Compound & Space group & Theory & Result \\
\hline
ZnCu$_2$Pt & P4/mmm & ML-DFT-r2SCAN & E$_{coh}$ (SOC) 3.9 eV/atom \\
Ac$_3$O$_4$Br & P4/mmm & ML-DFT-r2SCAN & frequency of the uppermost LO branch as q → 0 523 cm⁻¹ \\